Estimates, from a fitted model

In contrast, CoBi0.08Sb0.92O0.86 (F-43m, cubic) has an ML-estimated lattice part of the thermal conductivity of 8.2 W/mK.
Quick answer: ZrNi0.8Ir0.2Sb has a room-temperature ML-estimated lattice part of the thermal conductivity of 3.7 W/(m K).
// OsSb2P (Im-3, cubic): ML-estimated lattice thermal conductivity is 5.8 W/m·K